formula	symmetry	theory	largest squared thickness coupling factor [%]
SrSi<sub>4</sub>O<sub>9</sub>	F-43m, No. 216	ML-DFT (r2SCAN)	0.18
Ba<sub>3</sub>Ge<sub>6</sub>S<sub>9</sub>As<sub>4</sub>	P3, No. 143	ML-DFT (r2SCAN)	0.48
SrLi2GeS4	I222	ML-DFT (r2SCAN)	0.42
Tl<sub>3</sub>PN<sub>4</sub>	P6<sub>3</sub>, No. 173	ML-DFT (r2SCAN)	1.44
CaPtSeO6	P312	ML-DFT (r2SCAN)	0.25
NaPb<sub>3</sub>P<sub>3</sub>	Pmc2<sub>1</sub>, No. 26	ML-DFT (r2SCAN)	2.60
ordered CdSnAs<sub>0.5</sub>Sb<sub>1.5</sub>	C2, No. 5	ML-r2SCAN+rVV10 and r2SCAN	0.00
Cs<sub>9</sub>AsP<sub>2</sub>O<sub>12</sub>	P6<sub>3</sub>, No. 173	ML-DFT (r2SCAN)	0.40
Sr<sub>2</sub>Si<sub>5</sub>N<sub>8</sub>	Cc, No. 9	ML-DFT (r2SCAN)	0.17
YAgO<sub>2</sub>	P-42<sub>1</sub>m, No. 113	ML-DFT (r2SCAN)	0.01
Li8GeO6	P63cm	ML-DFT (r2SCAN)	0.19
CaZn2WO6	R3	ML-DFT (r2SCAN)	7.07